Machine-learning estimates, not calculations

Compound	Theory	Remark	Ideal work of separation [J/m^2]
Rb2S5(001) [P212121]/RbBr(100) [Fm-3m]	ML-r2SCAN+rVV10	-	0.26
Dy(10-10) [P63/mmc]/V(100) [Im-3m]	ML-r2SCAN+rVV10	-	2.94
Bi2Ru2O7(110) [Fd-3m]/RuAl(110) [Pm-3m]	ML-r2SCAN+rVV10	-	2.77
Fd-3m PrPt2(110) on Pm-3m KHgF3(110)	ML-r2SCAN+rVV10	this method failed a lab check: work of separation	3.23
Ta(100) [Im-3m]/TmTl(110) [Pm-3m]	ML-r2SCAN+rVV10	-	2.76
Im-3m Nb(111) on Fm-3m Au(111)	ML-r2SCAN+rVV10	-	3.78
CaMg2Bi2(0001) [P-3m1]/CuI(111)A [F-43m]	ML-r2SCAN+rVV10	-	0.5
Li(111) [Im-3m]/Cu3Al(001) [Pmmn]	ML-r2SCAN+rVV10	-	2.03